Properties predicted by machine learning for possibly hypothetical materials:

When FrAg2AuS2 in C2/m, no. 12 is calculated with ML-r2SCAN+rVV10, the estimated energy band gap is 2.1 eV.

We ran ML-r2SCAN+rVV10 on Na2Mg2(C2O4)3·2H2O in P2_1/c, no. 14 and found that its estimated energy band gap is 3.9 eV.

We ran ML-DFT-r2SCAN on RbBaU2As5 in P-3m1, no. 164 and found that its estimated energy band gap is 0.3 eV.

We ran ML-DFT-r2SCAN on Zr6CoFe2 in P-62m, no. 189 and found that its estimated energy band gap is 0.0 eV.

When W2NiPt3 in Pmmn, no. 59 is calculated with ML-DFT-r2SCAN, the estimated energy band gap is 0.0 eV.

We ran ML-DFT-r2SCAN on Ba2Co8Ni in R-3, no. 148 and found that its estimated energy band gap is 0.0 eV.

When Cs5InTe4 in P-42m is calculated with ML-DFT-r2SCAN, the estimated energy band gap is 1.9 eV.

We ran ML-r2SCAN+U on Co2SeIClO3 in R3m, no. 160 and found that its estimated energy band gap is 1.9 eV.

When MgBi(CO3)2 in R-3, no. 148 is calculated with ML-r2SCAN+U, the estimated energy band gap is 2.5 eV.

When TaVNiIr in Pmmm, no. 47 is calculated with ML-DFT-r2SCAN, the estimated energy band gap is 0.0 eV.

We ran ML-r2SCAN+U on Cd3Ti2O7 in Cmc2_1, no. 36 and found that its estimated energy band gap is 2.6 eV.

When Sr2SiO4 in Pna21 is calculated with ML-r2SCAN+rVV10, the estimated energy band gap is 5.3 eV.

We ran ML-DFT-r2SCAN on NbMnFeAl in F-43m, no. 216 and found that its estimated energy band gap is 0.0 eV.

When NbPd12Au3 in P4/mmm, no. 123 is calculated with ML-DFT-r2SCAN, the estimated energy band gap is 0.0 eV.

When Pt3CoGa2 in P4/mmm, no. 123 is calculated with ML-DFT-r2SCAN, the estimated energy band gap is 0.0 eV.

We ran ML-DFT-r2SCAN on Sc5In3 in I4/mmm, no. 139 and found that its estimated energy band gap is 0.0 eV.

When Pb2CeCl8 in C2/m is calculated with ML-r2SCAN+rVV10, the estimated energy band gap is 1.3 eV.

When Ge3MoN6 in P2_1/m, no. 11 is calculated with ML-DFT-r2SCAN, the estimated energy band gap is 0.9 eV.

When Zn4Si in P-3m1, no. 164 is calculated with ML-DFT-r2SCAN, the estimated energy band gap is 0.0 eV.

We ran ML-DFT-r2SCAN on ZrTi2O5 in P2/c, no. 13 and found that its estimated energy band gap is 0.1 eV.

We ran ML-DFT-r2SCAN on La31Ti in Pm-3m and found that its estimated energy band gap is 0.0 eV.

We ran ML-DFT-r2SCAN on AgS3 in I4/mmm and found that its estimated energy band gap is 0.0 eV.

When KCeCl6 in Cm is calculated with ML-r2SCAN+U+rVV10, the estimated energy band gap is 1.3 eV.

When SrBiGaAu2 in P4/mmm is calculated with ML-DFT-r2SCAN, the estimated energy band gap is 0.0 eV.